# ML estimates for possibly hypothetical materials (not calculations)

ML-r2SCAN with HSE06 band edges run on MgZnSeS (space group R3m), Al on Mg's site (remark: further charges may be stable) finished: (+/0) thermodynamic transition level above the valence band edge = 2.98 eV
ML-r2SCAN+rVV10 with HSE06 band edges run on tetragonal ordered InAs0.25P0.75 (space group I-42m), Ga-for-In substitution (Ga_In), in the growth that favours it most (remark: further charges may be stable) finished: formation energy ΔEf with the Fermi level at the center of the bandgap = 0.05 eV
ML-r2SCAN with HSE06 band edges run on triclinic Ga6IrRu2O15 (space group P1), Ga-on-Ru antisite defect (Ga_Ru), in the growth that favours it most (remark: further charges may be stable) finished: formation energy ΔEf with the Fermi level at the center of the bandgap = 0.34 eV
an ML model of a dielectric-dependent hybrid+SOC run on junction between AgTaO3 and K0.5Ag0.5TaO3 on a (001) SrZrO3 substrate (remark: this method failed a lab check) finished: valence-band offset (first layer minus the second layer) = 0.30 eV
an ML model of a learned potential run on amorphous As52La48 oxynitride with 11% N finished: mass density ρm = 5.21 g/cm3
ML-r²SCAN run on Be2AlBO5 (space group P63/m) finished: static dielectric constant κ = 6.8
ML-r2SCAN+rVV10 with HSE06 band edges run on P63/mmc WB2(0001) on Pnma SnS(100) (remark: this method failed a lab check) finished: n-type Schottky barrier = 0.29 eV
ML-r2SCAN and HSE06 run on triclinic Bi2SnO6 (space group P-1) finished: static dielectric constant κ = 22.8
ML-r2SCAN+D3 run on glassy As58S37Se5 (remark: a learned potential made the glass) finished: predicted Eg excluding tail states = 1.74 eV
ML-HSE run on Ba6RhN2Cl3 (space group C2/m) finished: predicted Eg = 1.94 eV
ML-r2SCAN+U run on trigonal SrGeOsO6 (space group P312) finished: electron effective mass = 4.6 m_0
ML-r2SCAN+rVV10 run on glassy 56WO3–44ZrO2 (mol%) (remark: a learned potential made the glass) finished: tensile modulus = 58 GPa
ML-r2SCAN with HSE06 band edges run on NdMg2NbN4 (space group P-1), W on Nb's site, in the growth that favours it most (remark: further charges may be stable) finished: formation energy ΔEf with the Fermi level at the center of the bandgap = -0.54 eV
ML-HSE run on rhombohedral Cs2Sn(BrO3)6 (space group R-3) finished: clamped-ion dielectric permittivity ε(∞) = 2.88
ML-r²SCAN run on largely disordered BeHf gate on a-Al2O3, with 7 interfacial O atoms per nm² (remark: a learned potential made the glass; this method failed a lab check) finished: Φm,eff = 3.42 eV
ML-r2SCAN+rVV10 run on HoHg(111)/Cu(111) interface, coincidence cell 2 (remark: this method failed a lab check) finished: ideal work of separation (W_sep) = 2.59 J m-2